# Neural-network predictions

Ir3Ni2La in Cmcm was studied in ML-r²SCAN, where its smallest principal value of unscreened ħω_p equals 2.87 eV.
AlYLiB15Se18 in P222 was studied in ML-r2SCAN+rVV10, where its elastic modulus (E) equals 64 GPa.
Within ML-r2SCAN+rVV10, Sr4AsXe3Br11 in Imm2 is found to have an elastic modulus (E) of 18.1 GPa.
InMnP in Pnma was studied in ML-r²SCAN, where its maximum local spin magnetic moment μ_spin within a sphere equals 3.17 μB.
GaScIr2 in I4/mmm was studied in ML-r²SCAN, where its cohesive energy E_c including the spin-orbit interaction equals 5.74 eV atom⁻¹.
Zn3Cu2O4Br2 in I4/mmm was studied in ML-r2SCAN+rVV10 and HSE06, where its normal-incidence reflectance below the band gap equals 0.114.
C14H12B2O4 in P21/c was studied in ML-r2SCAN+rVV10 shifted to the HSE06 gap, where its maximum theoretical PV efficiency for a 0.5-micrometer-thick absorber (direct absorption only) equals 1.3 %.
Within ML-r²SCAN, Ag3CaGe5Br6F9 in C2/c is found to have a phonon band centre of 170 cm-1.